Crystal	Symmetry	Theory	Remark	Result
orthorhombic Ti$_{10}$Mn$_{2}$Co$_{8}$Mo$_{5}$	No. 38	ML-r2SCAN	-	magnetization 0.08 T
tetragonal MnSe	No. 129	ML-r2SCAN+rVV10 shifted to the HSE06 gap	-	long-wavelength refractive index 2.5
NbB on InAlP$_{2}$(001)	-	ML-r2SCAN with HSE06 band edges	this method failed a lab check	p-type Schottky barrier 1.2 eV
monoclinic Ba$_{2}$Sn$_{3}$O$_{8}$	No. 12	ML-r2SCAN	-	F$_{vib}$(298 K) 27 meV atom⁻¹
cubic Rb$_{2}$Se	No. 225	ML-GW (G0W0 from r2SCAN)	-	predicted direct gap E$_{g}$,dir with spin-orbit coupling included 3.8 eV
orthorhombic Ce$_{6}$Zr$_{2}$NbAl$_{3}$	No. 74	ML-r2SCAN	-	interband contribution to ε$_{2}$ at 0.5 eV 88
triclinic As$_{25}$GaO$_{39}$	No. 1	ML-r2SCAN shifted to the HSE06 gap	-	predicted onset–gap separation (E$_{onset}$ − E$_{gap}$) 0.10 eV
AgAlO2	R3m	ML-r2SCAN	-	energy offset between the first and second valence bands 0.37 eV
rhombohedral K$_{3}$Tl$_{3}$HgBr$_{8}$	No. 166	ML-r2SCAN+rVV10 shifted to the HSE06 gap	-	real part of the complex refractive index at 589 nm 2.0
Pd3Au2Al	Cmmm	ML-r2SCAN	-	incompressibility K 168 GPa
trigonal Cr$_{5}$Pd	No. 156	ML-r2SCAN	-	Young's modulus E 189 GPa
triclinic TlInP$_{2}$S$_{6}$	No. 2	ML-r2SCAN+rVV10	-	density ρ 4.1 g/cc
hexagonal Ca$_{2}$Cu$_{2}$SbAs	No. 187	ML-r2SCAN	-	electronic DOS g(E$_{F}$) 0.034 per eV per atom
monoclinic TlAlF$_{4}$	No. 15	ML-r2SCAN+U	-	zero-point energy 54 meV atom⁻¹
hexagonal RaNb$_{4}$O$_{11}$	No. 182	ML-r2SCAN	-	predicted volume deformation potential of the minimum direct band gap -3.7 eV
tetragonal PtAg$_{4}$Mo$_{5}$	No. 123	ML-r2SCAN	-	ρλ figure of merit along the worst transport axis 34 ×10⁻¹⁶ Ω m²